Approximate values from a learned model for real and hypothetical materials.

Compound & Symmetry & Case & Functional & Remark & Result \\
\hline
rhombohedral Zr$_3$Ca & No. 166 & - & ML-r2SCAN & - & average interband contribution to Im(ε) in the 800–2500 nm range 45.4 \\
CuRuF6 & R-3 & - & ML-r2SCAN+U & - & universal anisotropic index 3.3 \\
FeCu3OsWO8 & P63mc & - & ML-r2SCAN+U & - & saturation magnetization 0.003 T \\
tetragonal SnO$_2$ & P4$_2$/mnm, no. 136 & Dy replacing Sn & ML-HSE06 & further charges may be stable; 4f levels left out & (0/−) acceptor level below the conduction band 2.13 eV \\
P6$_3$/mmc Pr(0001)/R$\bar{3}$m RbDyS$_2$(0001) stack, lattice match 2 & - & - & ML-r2SCAN+rVV10 & - & potential step due to the interface dipole 1.55 eV \\
Sm4Ge3Se12 & R3c & - & ML-r2SCAN shifted to the HSE06 gap & - & n(589 nm) 3.19 \\
Zn0.9375Mg0.0625S/ZnS on In0.3125Ga0.6875As(110) & - & - & ML-HSE06 + SOC & - & estimated band gap of ZnS 1.96 eV \\
orthorhombic PdIrAs$_2$ & No. 31 & - & ML-r2SCAN & - & imaginary part of the interband dielectric function at 5 eV 9.9 \\